copper gallium telluride (110) grown on cubic zinc sulfide (110) was studied in ML-r2SCAN+rVV10 with HSE06 band edges, where its VBM of CuGaTe2 relative to ZnS equals 1.71 eV.
the rhombohedral Ba1 O11 Ta2 V2 (0001) surface in R-3m (from the bulk band edges) was studied in ML-DFT (r2SCAN), where its VBM depth below vacuum equals 5.65 eV.
Within an ML model of a dielectric-dependent hybrid + SOC, the β-AlIn0.5Ga0.5O3/β-Al0.5In0.25Ga1.25O3 heterojunction (substrate: β-Al0.25Ga1.75O3(−201)) (remark: this method failed a lab check) is found to have a CBM of β-Al0.5In0.25Ga1.25O3 relative to β-AlIn0.5Ga0.5O3 of 0.00 eV.
Within ML-DFT (r2SCAN), Sr3CrO6 in I41/acd is found to have an effective mass of electrons of 8.2 m0.
a-SiO2 with a BaNb metal gate was studied in ML-DFT (r2SCAN) (remark: a learned potential made the glass; this method failed a lab check), where its eWF equals 2.80 eV.
Within ML-DFT (r2SCAN), Sc6Al4Te2W3O30 in P-1 (at 300 K) is found to have a lattice thermal conductivity κ_pure of isotopically pure material of 7.8 W/m-K.
Within ML-r2SCAN+rVV10, monolayer WSSe (Se side down) in contact with HfSiS is found to have a rigid work of separation of 0.30 J m⁻².
Within ML-r2SCAN with HSE06's shift, amorphous Co60Ba20Bi20 oxide (remark: a learned potential made the glass; this method failed a lab check) is found to have an estimated Eg (Tauc) of 3.47 eV.
The N_Br defect in tetragonal Br1 F4 Na1 in I4/mcm was studied in ML-r2SCAN with HSE06 band edges (remark: further charges may be stable), where its transition level ε(0/−) measured from the VBM equals 3.20 eV.
tetragonal F6 Na1 Sc1 V1 in P42nm was studied in ML-r2SCAN+U (remark: without LO-TO splitting), where its highest optical phonon frequency at Γ equals 558 cm^-1.
monoclinic Al9 Mn3 Sr1 in C2/m was studied in ML-DFT (r2SCAN), where its formation energy from the elements equals -0.24 eV/atom.
the lead metastannate/PbHf0.5Ge0.5O3 heterojunction (substrate: PrScO3(001)) was studied in an ML model of a dielectric-dependent hybrid + SOC (remark: this method failed a lab check), where its VBM of PbSnO3 relative to PbHf0.5Ge0.5O3 equals -0.22 eV.